Machine-learning estimates, not calculations

monoclinic HfO2 [P21/c], Mg occupying one Hf site paired with Be substituting for Hf at nearest-neighbour distance
functional: ML-HSE06
binding energy (positive if they attract) (Be_Hf(0) + Mg_Hf(-2) → Be_Hf–Mg_Hf(-2)): 1.07 eV